Machine-learning estimates, not calculations

Crystal	Theory	Remark	Work of separation per unit area [J/m2]
Pt2Si(100) on RbO(011)	ML-estimated r2SCAN+rVV10	this method failed a lab check: work of separation	0.6
HgIn(01-12) on PtO2(110)	ML-estimated r2SCAN+rVV10	this method failed a lab check: work of separation	2.5